compound & space group & theory & bulk modulus divided by modulus of rigidity \\
\hline
monoclinic ordered CoAs0.75P0.25 & #6 & ML-DFT (r2SCAN) & 1.80 \\
orthorhombic Sr2CaP2Ge2 & #71 & ML-DFT (r2SCAN) & 1.71 \\
trigonal manganese titanium sulfide Mn3TiS8 & #143 & ML-r2SCAN+rVV10 & 1.55 \\
monoclinic Mg-Al-Ga compound Mg4Al2Ga3 & #12 & ML-DFT (r2SCAN) & 2.87 \\
orthorhombic SrSnTeS & #25 & ML-r2SCAN+rVV10 & 1.96 \\
monoclinic C12H6Te2Cl4 & #5 & ML-r2SCAN+rVV10 & 2.39 \\
orthorhombic Sc3Si2Ni3AgPb2 & #35 & ML-DFT (r2SCAN) & 1.86 \\
monoclinic aluminum zirconium oxide Al3ZrO6 & #11 & ML-DFT (r2SCAN) & 1.92 \\